A fitted model's guesses for materials that may not exist.

ML-r2SCAN+rVV10 predicts that orthorhombic GeMo2O8 (space group P2221, #17) has a mean lattice thermal conductivity with one isotope of each element at 300 K by the Boltzmann equation in r2SCAN of 5 W/(m K). ML-r2SCAN meta-GGA gives tetragonal BeCdSi2As4 (space group I-4, #82) a mean lattice thermal conductivity with one isotope of each element at 300 K by the Boltzmann equation in r2SCAN of 17 W/(m K). ML-r2SCAN meta-GGA gives orthorhombic K2Hg4AsI7 (space group P212121, #19) a mean lattice thermal conductivity with one isotope of each element at 300 K by the Boltzmann equation in r2SCAN of 0.24 W/(m K). ML-r2SCAN+rVV10 gives SrGeP2 (space group P41212) a mean lattice thermal conductivity with one isotope of each element at 300 K by the Boltzmann equation in r2SCAN of 1.5 W/(m K). ML-r2SCAN meta-GGA predicts that cubic Li2TlSb (space group Fm-3m, #225) (temperature: 300) has a mean lattice thermal conductivity with one isotope of each element at 300 K by the Boltzmann equation in r2SCAN of 1.3 W/(m K). ML-r2SCAN meta-GGA gives tetragonal RhOF (space group P41212, #92) (calculated at 300 K) an isotopically pure lattice thermal conductivity of 30 W/(m K). ML-r2SCAN meta-GGA predicts that tetragonal CdGeP2 (space group I-42d, #122) has a mean lattice thermal conductivity with one isotope of each element at 300 K by the Boltzmann equation in r2SCAN of 15 W/(m K). ML-r2SCAN+rVV10 predicts that tetragonal TlAlSe2 (space group I4/mcm, #140) (temperature: 300) has a mean lattice thermal conductivity with one isotope of each element at 300 K by the Boltzmann equation in r2SCAN of 1.0 W/(m K). ML-r2SCAN+rVV10 gives triclinic ordered MgTe0.75S0.25 (space group P1, #1) (temperature: 300) a mean lattice thermal conductivity with one isotope of each element at 300 K by the Boltzmann equation in r2SCAN of 7 W/(m K). ML-r2SCAN meta-GGA predicts that cubic Rb2Mg2Sn3Br6O24 (space group P-43m, #215) (calculated at 300 K) has an isotopically pure lattice thermal conductivity of 1.3 W/(m K). ML-r2SCAN+rVV10 predicts that hexagonal SiGe5TeS8 (space group P63mc, #186) (calculated at 300 K) has an isotopically pure lattice thermal conductivity of 1.8 W/(m K). ML-r2SCAN meta-GGA predicts that rhombohedral KLuMg6Se2Te6 (space group R-3m, #166) (temperature: 300) has a mean lattice thermal conductivity with one isotope of each element at 300 K by the Boltzmann equation in r2SCAN of 4 W/(m K). ML-r2SCAN+rVV10 predicts that orthorhombic C22H14Br2N2 (space group Pnc2, #30) (temperature: 300) has a mean lattice thermal conductivity with one isotope of each element at 300 K by the Boltzmann equation in r2SCAN of 1.6 W/(m K). ML-r2SCAN+U+rVV10 gives TlPb2CeBr8 (space group P2/m) (at 300 K) an isotopically pure lattice thermal conductivity of 0.5 W/(m K). ML-r2SCAN meta-GGA gives GaTiTaO6 (space group P42nm) (at 300 K) an isotopically pure lattice thermal conductivity of 6 W/(m K). ML-r2SCAN meta-GGA gives triclinic Zn8RhTi7N16 (space group P-1, #2) a mean lattice thermal conductivity with one isotope of each element at 300 K by the Boltzmann equation in r2SCAN of 8 W/(m K).